Values estimated by a neural network for materials that may not exist.

compound, functional, remark, separation work [J m⁻²]
Hf5Si3(10-10) [P63/mcm] on top of AuBr(001) [P42/ncm], ML-r2SCAN+rVV10, this method failed a lab check, 2.52